{"compound": "cubic Sc2Hf7La4Na2N14", "space_group": "P-43m", "method": "ML-DFT-r2SCAN", "remark": "without LO-TO splitting", "ω_max(Γ) [cm^-1]": 639}